Output of a DFT surrogate for known or invented materials (not calculations).

Crystal, Space group, Method, Refractive index along the c axis at 589 nm
Ti7TeO16, "P21/m, #11", ML-r²SCAN shifted to the HSE06 gap, 2.41
CsCdBiTe3, "Cmcm, #63", ML-r²SCAN+rVV10 shifted to the HSE06 gap, 4.18
La2TcO5, I4/m, ML-r²SCAN shifted to the HSE06 gap, 2.63
KNa2CuO2, "I4mm, #107", ML-r²SCAN shifted to the HSE06 gap, 1.78
Ca3P6O6N8, "P-3, #147", ML-r²SCAN shifted to the HSE06 gap, 1.88
SrLuCuS3, C2, ML-r²SCAN shifted to the HSE06 gap+SOC, 2.62
Bi2MgZrO6, R3, ML-r²SCAN shifted to the HSE06 gap, 2.29
BaNiCr2O8, R-3, ML-r²SCAN+U shifted to the HSE06 gap, 2.25
RaMg2As2, "P-3m1, #164", ML-r²SCAN+rVV10 shifted to the HSE06 gap, 3.44
BaZnO2, "Pnma, #62", ML-r²SCAN shifted to the HSE06 gap, 1.97
CdAs, "Pbca, #61", ML-r²SCAN+rVV10 shifted to the HSE06 gap, 4.67
TlInPbBr6, "P-31c, #163", ML-r²SCAN shifted to the HSE06 gap+SOC, 2.17
Li3Mg2ReNi3O10, "P21, #4", ML-r²SCAN shifted to the HSE06 gap, 2.32
ThNb2O6F2, "P-3m1, #164", ML-r²SCAN+rVV10 shifted to the HSE06 gap, 1.98
TiICl2, "Amm2, #38", ML-r²SCAN+U+rVV10 shifted to the HSE06 gap, 2.14
BaPa2S2N2F3, Pm, ML-r²SCAN shifted to the HSE06 gap, 2.60